Compound & Symmetry & System & Theory & Remark & Result \\
\hline
LaIr$_{2}$/gallium nitride (000$\bar{1}$) Schottky contact & - & - & ML-r2SCAN meta-GGA & - & specific interfacial energy 1.24 J/m^2 \\
tetragonal CrLi$_{4}$O$_{6}$Ta & P4/mmm, #123 & - & ML-r²SCAN+U & without LO-TO splitting & maximum zone-center phonon frequency (no LO-TO splitting) 782 cm^-1 \\
aluminum(111) on a La-terminated lanthanum oxyorthosilicate (010) substrate & - & - & ML-r²SCAN+rVV10 & this method failed a lab check & ideal work of separation (W$_{sep}$) 0.92 J/m^2 \\
strontium titanate/KSb$_{0.75}$Nb$_{0.25}$O$_{3}$ heterojunction grown on SrTiO$_{3}$(001) & - & - & an ML model of a dielectric-dependent hybrid + SOC & this method failed a lab check & electron barrier from SrTiO$_{3}$ into KNb$_{0.25}$Sb$_{0.75}$O$_{3}$ -0.75 eV \\
monoclinic Ba$_{3}$In$_{2}$P$_{4}$ & C2/c, #15 & substitutional oxygen on the phosphorus site (O$_\text{P}$) & ML-r²SCAN+rVV10 with HSE06 band edges & further charges may be stable & acceptor ionization energy (0/-) 1.11 eV \\
orthorhombic BGa$_{4}$Se$_{10}$Ta & Pmc2$_{1}$, #26 & - & ML-r²SCAN+rVV10 & - & formation energy -0.61 eV/atom \\
orthorhombic Li$_{2}$Mn$_{2}$O$_{7}$Pd & Imma, #74 & - & ML-r2SCAN meta-GGA & - & effective mass of electrons 1.29 m0 \\
amorphous Si95Se5 oxide & - & - & ML-r²SCAN with HSE06's shift & a learned potential made the glass; this method failed a lab check & predicted optical band gap (Tauc) 7.00 eV \\
C14H11F2N3S & P-1 & - & ML-HSE06 hybrid DFT & - & predicted bandgap energy 3.56 eV \\
Fd-3m ZnAl2O4(100) on P63/mmc NiAs(10-10) & - & - & ML-r²SCAN+rVV10 & this method failed a lab check & separation work 1.53 J/m^2 \\
a-ZrO$_{2}$–crystalline Hf$_{3}$WC$_{4}$ interface, with 2 O/nm² at the interface & - & - & ML-r2SCAN meta-GGA & a learned potential made the glass; this method failed a lab check & effective work function 4.46 eV \\
triclinic CuO$_{2}$Zr$_{4}$ & P1, #1 & - & ML-r2SCAN meta-GGA & - & bulk modulus B 155 GPa \\
tetragonal Al$_{4}$Cu$_{3}$La$_{8}$S$_{8}$V$_{3}$ & P$\bar{4}$2m, #111 & - & ML-HSE06 hybrid DFT & - & predicted bandgap energy 0.00 eV \\
tetragonal Ge$_{2}$LaMnNb & I$\bar{4}$m2, #119 & - & ML-HSE06 hybrid DFT & - & predicted bandgap energy 0.00 eV \\
titanium diboride/gallium nitride (10$\bar{1}$0) Schottky contact & - & - & ML-r2SCAN meta-GGA & - & specific interfacial energy 2.11 J/m^2 \\
monoclinic GeO$_{4}$Pb & P2$_{1}$/c, #14 & - & ML-r2SCAN meta-GGA & - & ε$_{∞}$ 5.84 \\